ML-hybrid DFT (HSE06) predicts that Ba<sub>3</sub>SnO<sub>4</sub> (Pmn2<sub>1</sub>) has an estimated bandgap energy of 3.0 eV.